Machine-learning estimates, not calculations

TiH2 (112)/LaTe (100) interface by estimated r²SCAN+rVV10 -> interfacial work of separation 1.44 J/m2
Be (0001)–rhombohedral trifluoride-type AlF3 (01−12) interface by estimated r²SCAN+rVV10 (remark: this method failed a lab check: a work of adhesion's change between two substrates) -> interfacial work of separation 0.36 J/m2